# Learned estimates of DFT results (not calculations)

When Pnnm Ti2Se(010) on R-3m AgScO2(0001) is calculated with ML-r2SCAN+rVV10 (remark: this method failed a lab check), the work of separation is 2.24 J/m^2.

When a (112) slab of TeI₂O₆ (No. 15) (from the bulk band edges) is calculated with ML-DFT-HSE06, the VBM depth below vacuum is 7.29 eV.

We ran ML-r2SCAN+rVV10 on non-crystalline Zn₀.₇₈In₀.₁₅Si₀.₀₇O₁.₁₅ (remark: a learned potential made the glass) and found that its formation energy is -1.72 eV/atom.

When an isolated Co impurity in Mg (magnesium) (No. 191) is calculated with ML-DFT-r2SCAN, the solution energy E_sol (elemental solute reference) is 0.73 eV.

We ran ML-r2SCAN with HSE06's shift on non-crystalline Bi₀.₈₂Pb₀.₁₈O₁.₄₁ (remark: a learned potential made the glass; this method failed a lab check) and found that its estimated Tauc gap is 2.87 eV.

When P42/mnm RuO2(110) on F-43m ZnS(100) is calculated with ML-r2SCAN+rVV10 with HSE06 band edges (remark: this method failed a lab check), the electron barrier height is 2.34 eV.

We ran ML-DFT-r2SCAN on non-crystalline La₀.₄₄Nb₀.₄₂Al₀.₁₄O₁.₉₂ (remark: a learned potential made the glass) and found that its static dielectric constant ε0 is 20.9.

We ran ML-DFT-r2SCAN on Ir₃FeGa₄ intermetallic (No. 139) and found that its plasma frequency is 3.93 eV.

We ran ML-r2SCAN+rVV10 on CeYBr₃ (cerium yttrium bromide) (No. 12) and found that its mh* is 5.2 mₑ.

When Rb₅Ti₃ON₅ (No. 31) is calculated with ML-r2SCAN and HSE06, the static dielectric constant κ is 12.6.

When ThCrBi₂P₂S₁₁ (No. 15) is calculated with ML-r2SCAN+rVV10, the estimated band-gap energy is 1.75 eV.

We ran ML-r2SCAN+rVV10 on non-crystalline Ga₀.₅₁Zn₀.₃₉In₀.₁Ox (remark: a learned potential made the glass) and found that its E is 102 GPa.